Values estimated by a neural network:

Q: What does an ML model of a learned potential give for amorphous Ge16Se67Te17?
A: The density is 4.4 g/cm^3.

Q: What does ML-HSE06 + SOC give for the In0.1875Al0.125Ga0.6875N/AlGaN (Al content 6.25%) interface on a (0001) In0.125Al0.875N substrate (remark: this method failed a lab check)?
A: The CBO (Al0.0625Ga0.9375N relative to In0.1875Al0.125Ga0.6875N) is 0.5 eV.

Q: What does ML-HSE06 + SOC give for the InGaP (In content 75%)/AlSb interface on a (001) InAs0.75Sb0.25 substrate (remark: this method failed a lab check)?
A: The CBO (AlSb relative to In0.75Ga0.25P) is 1.1 eV.

Task: estimate the ML-r²SCAN+rVV10 result for cubic NaI(100) grown on tetragonal AlGaAs2(112) [zincblende (110)] (remark: this method failed a lab check).
Answer: work of separation W_sep 0.2 J/m2

Task: estimate the ML-r2SCAN result for the (201) facet of Au3Ge5As (space group C2).
Answer: surface energy γ 0.6 J/m2

Q: What does an ML model of a dielectric-dependent hybrid + SOC give for the AgNbO3/LaScO3 interface on a (001) Sr0.5Pb0.5HfO3 substrate (remark: this method failed a lab check)?
A: The VBO (AgNbO3 relative to LaScO3) is 0.8 eV.

Q: What does ML-r2SCAN give for the (100) facet of HoGe4Mg (space group F-43m)?
A: The work function Φ is 4.2 eV.

Task: estimate the ML-HSE06 result for C18H15FSr4O2 (space group P-1).
Answer: predicted energy band gap 4.0 eV

Q: What does an ML model of a dielectric-dependent hybrid + SOC give for CaSn0.75Ge0.25O3/BaHf0.5Ti0.5O3 on LaInO3(001) (remark: this method failed a lab check)?
A: The CBO (BaHf0.5Ti0.5O3 relative to CaSn0.75Ge0.25O3) is 0.7 eV.

Q: What does ML-r2SCAN give for Ti2Nb2B28Ru3 (space group P-1)?
A: The formation energy is -0.3 eV per atom.

Q: What does ML-r2SCAN give for Sr2V6Ga3Fe4CuRh4 (space group P1)?
A: The modulus of elasticity in shear is 48 GPa.

Q: What does ML-r2SCAN give for crystalline Tc3Ti on amorphous HfO2 (remark: a learned potential made the glass; this method failed a lab check)?
A: The Φ_m,eff is 4.1 eV.

Q: What does ML-r2SCAN give for LaIr on a-HfSiO4 (remark: a learned potential made the glass)?
A: The unrelaxed work of adhesion is 1.9 J/m2.

Q: What does ML-r²SCAN+rVV10 give for bilayer GaGeS (remark: this method failed a lab check)?
A: The ideal work of separation is 0.25 J/m2.

Task: estimate the ML model of the study of a defect (r²SCAN, against HSE06's band edges) result for the H_{i} defect in HfZnO3 (space group R3c) (remark: further charges may be stable).
Answer: mid-gap defect formation energy in the most favourable chemical-potential limit 0.7 eV

Task: estimate the ML-r²SCAN+rVV10 result for amorphous C27H41Mo32 at 2.100 g/cm³ (remark: a learned potential made the glass).
Answer: formation energy E_f 0.2 eV per atom

Q: What does ML-r²SCAN+rVV10 give for the (100) surface of Ti3Al3TeAs (space group Cm)?
A: The surface energy γ is 1.0 J/m2.

Task: estimate the ML-r2SCAN result for amorphous Si77Sc23 oxide (remark: a learned potential made the glass).
Answer: predicted E_g including tail states 4.4 eV

Q: What does ML-r²SCAN+rVV10 with HSE06 band edges give for Ru(11-20)/single-layer BiOCl (remark: this method failed a lab check)?
A: The φ_Bn is -0.3 eV.

Task: estimate the ML-HSE06 result for Ca on Zn's site in NaZnPO4 (space group P21/c) (remark: further charges may be stable).
Answer: (0/1-) level relative to the valence band maximum 5.7 eV

Task: estimate the ML-r²SCAN with hybrid band edges result for amorphous Si0.5Ta0.5O1.93N0.21 on monolayer WSe2 (remark: a learned potential made the glass; this method failed a lab check).
Answer: conduction band offset (Si0.5Ta0.5O1.93N0.21 relative to WSe2) 0.5 eV

Task: estimate the ML-r2SCAN result for Hf4SiC2Sb (space group P-6m2).
Answer: bulk elastic modulus 162 GPa

Task: estimate the ML-r²SCAN+rVV10 with HSE06 band edges result for a film of orthorhombic BaTiO3(100) on rhombohedral Cs2O(0001).
Answer: VBO (BaTiO3 relative to Cs2O) -3.0 eV

Q: What does ML-r²SCAN and r²SCAN+rVV10 give for BaGe2O4 (space group P-1)?
A: The static ε_r is 10.

Task: estimate the ML model of a dielectric-dependent hybrid + SOC result for the KNbO3/BaSnO3 interface on a (001) SrTiO3 substrate (remark: this method failed a lab check).
Answer: VBO (KNbO3 relative to BaSnO3) 0.4 eV

Q: What does ML-r2SCAN give for a NbRh3/H-terminated diamond(001) Schottky junction?
A: The interface energy E_int is 2.7 J/m2.

Task: estimate the ML-r²SCANh result for Gd16Bi4MoO33 (space group Pc).
Answer: high-frequency relative permittivity 4.3

Task: estimate the ML-r2SCAN result for a-(SiO2)0.551(Al2O3)0.217(B2O3)0.138(La2O3)0.094 (remark: a learned potential made the glass).
Answer: ε(0) 7.2

Task: estimate the ML-HSE06 result for Tl2Na2B10O17 (space group C2/c).
Answer: high-frequency relative permittivity 2.6

Task: estimate the ML-r²SCAN+rVV10 with HSE06 band edges result for a cubic LuRh2(110) contact to cubic BeTe(110) (remark: this method failed a lab check).
Answer: φ_Bn 1.5 eV

Task: estimate the ML-r2SCAN result for a neutral Te vacancy in PdRuTeO6 (space group P-31c) (Te-rich).
Answer: formation energy 4.4 eV

Task: estimate the ML-r2SCAN result for RbB3O5 (space group P212121).
Answer: m_h* 14 m₀